Surrogate-model predictions

We ran estimated r²SCAN+rVV10 on cubic Laves phase YRh2(111)/hexagonal Tc(10-11) and found that its work of separation per unit area is 3.92 J m-2.

We ran estimated r²SCAN+rVV10 on hexagonal Cd(0001)/scheelite-type SrZnF4(112) (remark: this method failed a lab check: work of separation) and found that its work of separation per unit area is 0.42 J m-2.

We ran estimated r²SCAN+rVV10 on Fm-3m HfO2(110) on R-3m RbTbSe2(0001) and found that its work of separation per unit area is 0.27 J m-2.

When tetragonal Nb3Si(100)/cubic HfB12(100) is calculated with estimated r²SCAN+rVV10, the work of separation per unit area is 4.5 J m-2.

When orthorhombic TaVO5(101)/tetragonal BaMoO4(101) is calculated with estimated r²SCAN+rVV10, the work of separation per unit area is 0.36 J m-2.

When Sc(0001) on Al2O3(0001) (corundum structure) is calculated with estimated r²SCAN+rVV10 (remark: this method failed a lab check: a work of adhesion's change between two substrates), the interface separation energy is 2.36 J m-2.

We ran estimated r²SCAN+rVV10 on rhombohedral PtTe(0001)/orthorhombic SrZnO2(001) (remark: this method failed a lab check: work of separation) and found that its work of separation per unit area is 0.65 J m-2.

We ran estimated r²SCAN+rVV10 on full-Heusler Co2FeAl(111)/monoclinic Nb2Se3(10-1) and found that its work of separation per unit area is 1.74 J m-2.

We ran estimated r²SCAN+rVV10 on orthorhombic PtSi(101)/orthorhombic RuB2(110) and found that its work of separation per unit area is 2.9 J m-2.

When Ag(001) on Ti-ended Ti2AlN(0001) (211 MAX structure) is calculated with estimated r²SCAN+rVV10 (remark: this method has passed no lab check, and failed one on pairs that react), the interface separation energy is 3.3 J m-2.

When body-centered cubic Mo(110)/rhombohedral Ni3C(01-12) is calculated with estimated r²SCAN+rVV10, the work of separation per unit area is 5.02 J m-2.

When tetragonal Ag2BaGeS4(100)/tetragonal TlInSe2(100) is calculated with estimated r²SCAN+rVV10, the work of separation per unit area is 0.67 J m-2.

When face-centered cubic Au(110)/tetragonal ZnGa2Te4(001) is calculated with estimated r²SCAN+rVV10 (remark: this method failed a lab check: work of separation), the work of separation per unit area is 1.46 J m-2.

When cubic LaTe(100)/L21 Co2MnSn(100) is calculated with estimated r²SCAN+rVV10, the work of separation per unit area is 2.27 J m-2.

We ran estimated r²SCAN+rVV10 on orthorhombic Nb2C(100)/D0a Cu3Al(100) and found that its work of separation per unit area is 3.12 J m-2.

When cubic ScSb(100)/cubic RhSi(100) is calculated with estimated r²SCAN+rVV10, the work of separation per unit area is 1.64 J m-2.